Estimates, from a fitted model

For each compound: ML-estimated formation enthalpy [eV/atom]; ML-estimated Vickers hardness [GPa]; ML-estimated bulk modulus [gigapascals]; ML-estimated highest phonon frequency [cm-1]; ML-estimated mean atomic volume [Å³/atom]
Be3Zn2 (P-3m1, no. 164) = -0.05, 5.5, 100, 614, 10.61
SrPtF6 = -2.54, 2.19, 25.6, 620, 14.33
Ni2NF (Pna21) = -0.74, 5.8, 153, 652, 10.05
Te2Zn11 = -0.19, 1.94, 57, 227, 20.3
Ba3Ge2PbO9 = -2.39, 5.5, 97, 802, 15.51
Ni3P2 = -0.53, 4.99, 178, 430, 11.66
Mn3(GaO3)2 = -2.16, 7.9, 167, 647, 11.30
S3Tl = -0.16, 0.65, 17.9, 456, 25.1
CsSeF5 = -2.19, 0.93, 11.2, 613, 19.15
Ti2Sb (I4/mmm) = -0.57, 4.94, 106, 295, 18.53
InNO3 = -0.83, 1.64, 52, 1263, 13.15
Y2Te3 = -1.61, 2.13, 39.1, 178, 33.5
EuLu2CuO5 = -3.22, 8.6, 144, 673, 13.15
Na2P2O4 = -2.23, 2.73, 35.8, 1038, 13.83
Ir0.67S0.02Se1.98 = -0.39, 4.71, 97, 288, 19.73
Sc5Sn2Se2 = -1.24, 4.31, 80, 279, 21.6